Surrogate-model predictions for known or invented materials (not calculations):

According to ML-r2SCAN, the strontium protactinium oxide Sr₅Pa₃O₁₂ [P-62m] has a vibrational free energy (200 K) of 33.2 meV/atom.
According to ML-r2SCAN+rVV10 shifted to the HSE06 gap, K4Rb4LiGa2AgAs4 [C2/c] has an onset of direct absorption at 1 per μm of 1.54 eV.
At the ML-r2SCAN level, intermetallic MgAg₄Zn₂ [I4/mmm] shows an elastic constant (C33) of 125 GPa.
At the ML-r2SCAN level, SrIrPtCu5 [Imm2] shows a resistivity times mean free path of 17.7 ×10⁻¹⁶ Ω m².